Estimated by a model fitted to DFT

surrogate HSE06 predicts that a tungsten-for-beryllium substitution neighboring a beryllium vacancy (WBe–VBe) in wurtzite BeO (space group P6_3mc) (remark: shallow levels aren't counted) has a charge-state transition level (0/-) under the CBM of 3.55 eV.
ML-HSE06 predicts that interstitial F next to interstitial O in alpha-quartz SiO2 (space group P3221) (remark: shallow levels aren't counted) has a charge-state transition level (-/3-) under the CBM of 2.48 eV.
estimated HSE06 gives a rhenium-for-molybdenum substitution neighboring a rhenium-for-molybdenum substitution (ReMo–ReMo) in molybdenite (MoS2) (space group P6_3/mmc) (remark: shallow levels aren't counted) a charge-state transition level (2+/+) under the CBM of 1.01 eV.
estimated HSE06 gives a niobium-for-silicon substitution neighboring a rhenium-for-silicon substitution (NbSi–ReSi) in β-Si3N4 (remark: shallow levels aren't counted) a charge-state transition level (2-/3-) under the CBM of 0.23 eV.
estimated HSE06 predicts that P on N's site next to a vacancy of Al in wurtzite AlN (space group P63mc) (remark: shallow levels aren't counted) has a donor ionization energy (+/0) of 3.57 eV.
ML-predicted HSE06 gives a carbon-for-gallium substitution neighboring the gallium self-interstitial (C_{Ga}–Ga_{i}) in wurtzite GaN (space group P6_3mc) (remark: shallow levels aren't counted) a charge-state transition level (4+/2+) under the CBM of 2.25 eV.
estimated HSE06 gives a fluorine-for-oxygen substitution neighboring a scandium-for-aluminum substitution (FO–ScAl) in θ-Al2O3 (space group C2/m) (remark: shallow levels aren't counted) a charge-state transition level (+/-) under the CBM of 0.87 eV.
estimated HSE06 predicts that a barium-for-zirconium substitution neighboring a nitrogen-for-oxygen substitution (BaZr–NO) in m-ZrO2 (remark: shallow levels aren't counted) has a charge-state transition level (5+/3+) under the CBM of 4.58 eV.
ML-estimated HSE06 gives a silver-for-cadmium substitution neighboring the fluorine interstitial (Ag_{Cd}–F_{i}) in sphalerite-type CdTe (remark: shallow levels aren't counted) a charge-state transition level (-/2-) under the CBM of 0.91 eV.
ML-predicted HSE06 predicts that Nb on Zn's site next to a vacancy of O in InGaZnO4 (space group P2/m) (an ordered alloy) (remark: shallow levels aren't counted) has a charge-state transition level (3+/2+) under the CBM of 0.83 eV.
ML-HSE06 gives Sr on Hf's site next to interstitial Mn in monoclinic HfO2 (space group P21/c) (remark: shallow levels aren't counted) a charge-state transition level (2-/3-) under the CBM of 0.77 eV.
ML-predicted HSE06 predicts that Ti on Zn's site next to interstitial Be in zinc-blende ZnSe (space group F-43m) (remark: shallow levels aren't counted) has a charge-state transition level (3+/2+) under the CBM of 1.92 eV.
ML-HSE06 gives a cadmium-for-gallium substitution neighboring the oxygen self-interstitial (Cd_{Ga}–O_{i}) in β-Ga2O3 (space group C2/m) (remark: shallow levels aren't counted) a donor ionization energy (+/0) of 3.44 eV.
ML-estimated HSE06 predicts that Cd on Ga's site next to Li on Ga's site in zinc-blende GaAs (space group F-43m) (remark: shallow levels aren't counted) has a charge-state transition level (0/-) under the CBM of 1.22 eV.